Estimates from a network trained on simulations for real and hypothetical materials:

When ThIr$_{2}$Sn (P6$_{3}$/mmc, hexagonal) is calculated with ML-r2SCAN, the best-axis ρλ is 12.7 ×10⁻¹⁶ Ω m².
We ran ML-r2SCAN on SrLaNi₂Ge₄ (Amm2) and found that its best-axis ρλ is 11.6 ×10⁻¹⁶ Ω m².
When TiNi$_{2}$Cu (I4/mmm, tetragonal) is calculated with ML-r2SCAN, the best-axis ρλ is 8.9 ×10⁻¹⁶ Ω m².
When Sr$_{3}$Mg$_{2}$Zn (Cmmm, orthorhombic) is calculated with ML-r2SCAN, the best-axis ρλ is 15.2 ×10⁻¹⁶ Ω m².
We ran ML-r2SCAN on La$_{2}$Au$_{3}$Zn$_{4}$Ga (P-3, trigonal) and found that its best-axis ρλ is 11.7 ×10⁻¹⁶ Ω m².
When Sr$_{3}$AcMg$_{3}$Cd$_{4}$In$_{3}$ (P-42m, tetragonal) is calculated with ML-r2SCAN, the best-axis ρλ is 18.1 ×10⁻¹⁶ Ω m².
We ran ML-r2SCAN on Y$_{7}$Ru$_{2}$Bi$_{2}$ (Imm2, orthorhombic) and found that its best-axis ρλ is 37.0 ×10⁻¹⁶ Ω m².
When YCo$_{4}$Ge (Cmmm, orthorhombic) is calculated with ML-r2SCAN, the best-axis ρλ is 13.7 ×10⁻¹⁶ Ω m².